Machine-learning estimates, not calculations

| Formula | Functional | Remark | W_sep [J m⁻²] |
|---|---|---|---|
| NiSi (001) deposited on Sr4As2O (101) | ML-r²SCAN+rVV10 | this method failed a lab check: work of separation | 1.31 |
| CuZn (110) coating on TaN (11−20) (ε-TaN structure) | ML-r²SCAN+rVV10 | this method has passed no lab check, and failed one on pairs that react | 1.86 |
| LaRh2 (110) deposited on CuInS2 (110) | ML-r²SCAN+rVV10 | this method failed a lab check: work of separation | 2.16 |
| Ta2Ni (101) deposited on NbIr (110) | ML-r²SCAN+rVV10 | - | 5.29 |